Properties predicted by machine learning.

In₃₅Ga₆Ge₁₃Se₄₆ glass (at.%) by ML-r2SCAN meta-GGA (remark: a learned potential made the glass) => DC dielectric constant 23.4
(In₂O₃)₀.₆₄₅(Al₂O₃)₀.₂₂₄(GeO₂)₀.₁₃₁ glass by ML-r2SCAN meta-GGA (remark: a learned potential made the glass) => DC dielectric constant 13.9
(Y₂O₃)₀.₂₅₈(HfO₂)₀.₅₁₆(SiO₂)₀.₂₂₆ glass by ML-r2SCAN meta-GGA (remark: a learned potential made the glass) => DC dielectric constant 16.0
Zr₅₁N₄₃O₆ glass (at.%, mass density 2.537 g cm⁻³) by ML-r2SCAN meta-GGA (remark: a learned potential made the glass) => DC dielectric constant 19.2
amorphous Zr57Y43 oxynitride with 50% N by ML-r2SCAN meta-GGA (remark: a learned potential made the glass) => DC dielectric constant 25.0
(ZrO₂)₀.₈₅₆(ZnO)₀.₁₁₃(Ga₂O₃)₀.₀₃₁ glass by ML-r2SCAN meta-GGA (remark: a learned potential made the glass) => DC dielectric constant 22.7
Si₀.₅₈La₀.₃₄Ca₀.₀₈O₁.₂₃N₀.₃₅ glass by ML-r2SCAN meta-GGA (remark: a learned potential made the glass) => DC dielectric constant 13.3
(ZnO)₀.₆₄(GeO₂)₀.₃₁(WO₃)₀.₀₅ glass by ML-r2SCAN meta-GGA (remark: a learned potential made the glass) => DC dielectric constant 11.5
Si₀.₅₁Al₀.₄₁Sr₀.₀₈O₁.₂₉N₀.₂₈ glass by ML-r2SCAN meta-GGA (remark: a learned potential made the glass) => DC dielectric constant 7.15
(SiO₂)₀.₅₆₁(Y₂O₃)₀.₂₃(Al₂O₃)₀.₂₀₉ glass by ML-r2SCAN meta-GGA (remark: a learned potential made the glass) => DC dielectric constant 9.4
In₂O₃–SnO₂–ZnO glass (46 mol% In₂O₃, 45.3 mol% SnO₂, 8.8 mol% ZnO) by ML-r2SCAN meta-GGA (remark: a learned potential made the glass) => DC dielectric constant 15.7
(In₂O₃)₀.₆(HfO₂)₀.₄ glass by ML-r2SCAN meta-GGA (remark: a learned potential made the glass) => DC dielectric constant 17.3